Machine-learning estimates, not calculations

Al substituting for Ti immediately neighbouring Re substituting for Ti in antiferrodistortive SrTiO3 was studied in ML-HSE06 (remark: shallow levels aren't counted), where its transition level below conduction band (+2/+1) equals 1.25 eV.

The F_O-Na_Hf pair in monoclinic HfO2 (P21/c) was studied in ML-HSE06 (remark: shallow levels aren't counted), where its distance of the 0/-2 level below the conduction band equals 4.26 eV.

Within ML-HSE06, P on O's site next to interstitial N in MgO (Fm-3m) (remark: shallow levels aren't counted) is found to have a +2/+1 level below the conduction band minimum of 4.41 eV.

Within ML-HSE06, Sr substituting for Si immediately neighbouring the P-on-Si substitution in SiGe, ordered as zinc blende (the real alloy is random) (remark: shallow levels aren't counted) is found to have a 0/-1 transition level relative to the CBM (downward) of 0.61 eV.

Within ML-HSE06, a complex of an interstitial O atom and one C atom in place of a host O atom at nearest-neighbour separation in monoclinic ZrO2 (remark: shallow levels aren't counted) is found to have a CBM-referenced depth of ε(+4/+2) of 2.61 eV.

Within surrogate HSE06, the V_Ge defect and a single I atom replacing O side by side in rutile GeO2 (remark: shallow levels aren't counted) is found to have a depth of the +3/+2 level below the CBM of 2.81 eV.

Within ML-predicted HSE06, As on N's site next to Sr on Ga's site in wurtzite GaN (P63mc) (remark: shallow levels aren't counted) is found to have a transition level below conduction band (+4/+3) of 2.96 eV.

Within ML-predicted HSE06, the Ag_Ti-V_Ti pair in rutile TiO2 (remark: shallow levels aren't counted) is found to have a -1/-5 thermodynamic level below the CBM of 2.2 eV.